Values estimated by a neural network for possibly hypothetical materials (not first-principles results):

Q: What does ML-HSE06 give for triclinic AlSn₃S₃F₉ (P1, No. 1)?
A: The estimated band gap is 3.04 eV.

Task: estimate the ML-r2SCAN with hybrid band edges result for amorphous Ta2Ti2O9 on monolayer WS2 (remark: a learned potential made the glass; this method failed a lab check).
Answer: conduction band offset (CBO, Ta₂Ti₂O₉ minus WS₂) 0.33 eV